Estimates for ideal, clean interfaces

According to ML-r²SCAN+rVV10, pyroxene-type BiGaO3(001) covered by tetragonal Rb2HgO2(110) has an interfacial work of separation of 0.63 J/m2.

According to ML-r²SCAN+rVV10, I4/mcm Co2B(110) on P-3m1 Zr5Te6(11-20) has an interfacial work of separation of 3.44 J/m2.

At the ML-r²SCAN+rVV10 level, Ru(0001) on NiSi(111) (MnP structure) (remark: this method has passed no lab check, and failed one on pairs that react) shows an interfacial work of separation of 4.68 J/m2.

According to ML-r²SCAN+rVV10, P4/mbm Mo3B2(110) on P6/mmm ScB2(10-11) has an interfacial work of separation of 5.48 J/m2.

According to ML-r²SCAN+rVV10, Ag(111) deposited on Sr-terminated SrVO3(001) (remark: this method has passed no lab check, and failed one on pairs that react) has an interfacial work of separation of 0.88 J/m2.

At the ML-r²SCAN+rVV10 level, cubic GaAs(111)A covered by cubic Si(111) shows an interfacial work of separation of 1.79 J/m2.

According to ML-r²SCAN+rVV10, I4/mcm CoSn2(100) on Pm-3m TbMg(110) has an interfacial work of separation of 1.96 J/m2.

According to ML-r²SCAN+rVV10, cubic RuGe(100) covered by CrB-type TaB(010) (remark: this method failed a lab check: work of separation) has an interfacial work of separation of 4.57 J/m2.